Machine-learning estimates, not calculations

Crystal; Method; Remark; Work of separation [J/m²]
rhombohedral Ba2NF(0001) with a hexagonal nickel nitride (0001) overlayer; surrogate r²SCAN+rVV10; this method failed a lab check: work of separation; 1.09
tetragonal Ta3B2(110) with a hexagonal lutetium(10-10) overlayer; surrogate r²SCAN+rVV10; -; 4.44
Fm-3m Ag(110) on P63/mmc Ru2B3(10-10); surrogate r²SCAN+rVV10; -; 2.68
P-3m1 PtSe2(0001) on Cmmm Ta5B6(010); surrogate r²SCAN+rVV10; -; 1.2
cubic ScPt(111) with a rhombohedral bismuth(01-15) overlayer; surrogate r²SCAN+rVV10; -; 1.74
trigonal lanthanum oxide (0001) with a monoclinic tantalum diarsenide (20-1) overlayer; surrogate r²SCAN+rVV10; this method failed a lab check: work of separation; 0.93
monoclinic Sr2Ru3O10(10-1) with a cubic LaNi2(100) overlayer; surrogate r²SCAN+rVV10; -; 4.12
cubic lead sulfide (111) with a hexagonal Nb3Se4(11-20) overlayer; surrogate r²SCAN+rVV10; this method failed a lab check: work of separation; 0.41
tetragonal tetrapalladium sulfide (100) with a tetragonal CoPt(100) overlayer; surrogate r²SCAN+rVV10; -; 3.47
P-6m2 TaN(10-10) on I4/mmm SnF4(001); surrogate r²SCAN+rVV10; this method failed a lab check: work of separation; 0.52
orthorhombic barium bromide (001) with a cubic BaMoO3(111) overlayer; surrogate r²SCAN+rVV10; this method failed a lab check: work of separation; 0.94
tetragonal strontium molybdate (001) with a cubic yttrium phosphide (100) overlayer; surrogate r²SCAN+rVV10; this method failed a lab check: work of separation; 1.08
P6/mmm YGa2(0001) on Cmm2 V2MoO8(010); surrogate r²SCAN+rVV10; this method failed a lab check: work of separation; 5.28
Pm-3m MgAg(100) on P63/mmc WS2(0001); surrogate r²SCAN+rVV10; this method failed a lab check: work of separation; 0.88
monoclinic bismuth diselenide (10-1) with a rhombohedral CaGa2As2(11-20) overlayer; surrogate r²SCAN+rVV10; -; 1.03
Pnma Cr3C(010) on R-3m Sb(0001); surrogate r²SCAN+rVV10; -; 3.01
C2/m Pt3Si(110) on P63/mmc Ta4AlC3(0001); surrogate r²SCAN+rVV10; -; 5.23
monoclinic barium dititanate (10-1) with a tetragonal CuAu(110) overlayer; surrogate r²SCAN+rVV10; this method failed a lab check: work of separation; 1.14
tantalum nitride (11-20) (P-6m2) with a hexagonal AlTi4N3(0001) overlayer; surrogate r²SCAN+rVV10; -; 4.82
P-3m1 Zr5Te6(10-10) on Pm-3n W(111); surrogate r²SCAN+rVV10; -; 3.41
P63/mmc Be(10-10) on P63/mmc MnAs(10-10); surrogate r²SCAN+rVV10; -; 1.91
trigonal IrGe4(10-11) with a cubic aluminum(110) overlayer; surrogate r²SCAN+rVV10; -; 1.7
tetragonal gold(I) bromide (001) with a cubic scandium trialuminide (111) overlayer; surrogate r²SCAN+rVV10; this method failed a lab check: work of separation; 0.54
cubic Cu3Au(100) with a cubic bismuth iridate (100) overlayer; surrogate r²SCAN+rVV10; -; 1.62
cubic scandium fluoride (110) with a tetragonal zinc tin arsenide (110) overlayer; surrogate r²SCAN+rVV10; -; 0.75
monoclinic lutetium niobate (22-1) with a cubic calcium fluoride (111) overlayer; surrogate r²SCAN+rVV10; -; 1.05
tetragonal silver aluminum telluride (110) with a tetragonal tin(101) overlayer; surrogate r²SCAN+rVV10; this method failed a lab check: work of separation; 0.52
P4/nmm BiOCl(001) on Pnma SrSnO3(010); surrogate r²SCAN+rVV10; -; 0.57
orthorhombic scandium(III) telluride (001) with a cubic copper(110) overlayer; surrogate r²SCAN+rVV10; this method failed a lab check: work of separation; 1.21
Fddd TiSi2(111) on I4/mmm WSi2(001); surrogate r²SCAN+rVV10; -; 2.8
cubic lithium(110) with a tetragonal pentatungsten trisilicide (110) overlayer; surrogate r²SCAN+rVV10; -; 2.38
P63/mmc GaS(0001) on Cmcm KCuO2(110); surrogate r²SCAN+rVV10; -; 0.21